crystal & space group & method & distance to the next conduction band of its spin [eV] \\
\hline
BeV2F12 & P21 & ML-r2SCAN+U & 0.01 \\
CeKTe$_{2}$ & R$\bar{3}$m, #166 & ML-r2SCAN+rVV10 & 0.00 \\
Ni$_{9}$Co$_{3}$Ca$_{6}$Sr$_{2}$F$_{40}$ & C2, #5 & ML-r2SCAN+U & 0.03 \\
NpCuTlTe$_{3}$ & Cmcm, #63 & ML-r2SCAN+rVV10 & 0.00 \\
CrBiF$_{6}$ & Fm$\bar{3}$m, #225 & ML-r2SCAN+U & 0.10 \\
HgV$_{2}$Br$_{4}$O$_{14}$ & P$\bar{1}$, #2 & ML-r2SCAN+U & 0.03 \\
Na2MnCr2S6 & C2/m & ML-r²SCAN & 0.15 \\
NiZnO$_{3}$ & P$\bar{1}$, #2 & ML-r2SCAN+U & 0.09 \\
GaCu$_{2}$PrCa$_{2}$O$_{7}$ & Ima2, #46 & ML-r²SCAN & 0.01 \\
Ti$_{5}$Mn$_{3}$S$_{16}$ & Cm, #8 & ML-r2SCAN+U & 0.04 \\
Sn$_{2}$Cu$_{2}$O$_{5}$Br$_{2}$ & P$\bar{4}$, #81 & ML-r²SCAN & 0.02 \\
NpGdSrK$_{5}$F$_{14}$ & I$\bar{4}$m2, #119 & ML-r²SCAN & 0.03 \\
Mg4CoO5 & P-1 & ML-r2SCAN+U & 0.35 \\
SnNiCl$_{6}$ & P1, #1 & ML-r2SCAN+U+rVV10 & 0.10 \\
Ru$_{2}$K$_{4}$Br$_{5}$Cl$_{5}$F$_{2}$ & Cc, #9 & ML-r2SCAN+rVV10 & 0.01 \\
FeYbLiF$_{6}$ & P$\bar{1}$, #2 & ML-r2SCAN+U & 0.25 \\
NiRaF$_{4}$ & Cc, #9 & ML-r2SCAN+U & 0.02 \\
CrRa$_{2}$PO$_{6}$ & Fm$\bar{3}$m, #225 & ML-r2SCAN+U & 0.33 \\
LaCoB3O7 & Cmme & ML-r2SCAN+U & 0.07 \\
NiGa2O4 & Imma & ML-r2SCAN+U & 1.43 \\
NpNa$_{3}$F$_{7}$ & Cm, #8 & ML-r2SCAN+U & 0.02 \\
Fe$_{7}$Sb$_{10}$O$_{18}$F$_{8}$ & P$\bar{1}$, #2 & ML-r2SCAN+U+rVV10 & 0.18 \\
Mo$_{2}$Fe$_{5}$FrO$_{14}$ & P$\bar{1}$, #2 & ML-r2SCAN+U & 0.02 \\
Tb$_{2}$CoS$_{2}$O$_{14}$Te$_{2}$ & P$\bar{1}$, #2 & ML-r2SCAN+U & 0.33 \\
Zn3NiAu8O16 & Ibam & ML-r2SCAN+U & 0.13 \\
Li3Sc2USe6 & C2/m & ML-r²SCAN & 0.22 \\
Gd2GeB2O8 & P21/c & ML-r²SCAN & 0.00 \\
VLa$_{2}$TlO$_{5}$ & P2$_{1}$, #4 & ML-r2SCAN+U & 0.02 \\
SnInCr$_{2}$Rb$_{2}$S$_{7}$ & Fmm2, #42 & ML-r²SCAN & 0.19 \\
Ca3Fe2Te2O12 & R3m & ML-r2SCAN+U & 0.08 \\
Cs2BaLiY3Fe2Se9 & P21 & ML-r2SCAN+rVV10 & 0.04 \\
C$_{8}$H$_{9}$F$_{8}$O$_{4}$NiSb & P4/nmm, #129 & ML-r2SCAN+rVV10 & 0.01 \\